Estimates, from a fitted model

For each compound: ML-estimated thermal expansion coefficient [10⁻⁶/K]; ML-estimated bulk modulus B [GPa]; ML-estimated Debye temperature Θ_D [K]
B0.95Ge0.05 (Pnnm) | 6.4 192 1100
AsGe2Zr6 | 9.8 123 350
CoFeNiV | 12.7 181 460
ClS3 | 36.3 9.3 170
NbP2 | 6.8 181 600
AsH4InO6 (Pbca) | 15.7 40.6 360
BHf2In | 8.2 126 290
Bi5BrO10 | 19.6 60 210
TlCd2InS4 | 10.2 38.1 190
CK2La2O18W4 | 11.1 81 300
H4KLu | 21.5 31.0 300
F | 44.1 4.01 160
V5SiBBr | 10.9 162 510
As3V2 (C2/m) | 11.4 119 420
Ba2N7P3Pb | 8.5 96 390
Mg0.2Cd0.8 | 28.9 46.7 190
AuCr4 (Aea2) | 11.7 167 360
O3SrW (P2_1/c) | 8.2 186 440
Mg3.49Y0.01Sb1.34As0.66 | 19.9 43.0 260
O7Sm3W (Pna2_1) | 8.0 136 390
TiSiO4 | 4.9 173 730
Ni2O5PdTl2 | 11.9 97 260
Lu4O12Si3 | 4.6 158 450
CaCu3Ti3.87Fe0.13O12 | 9.4 215 630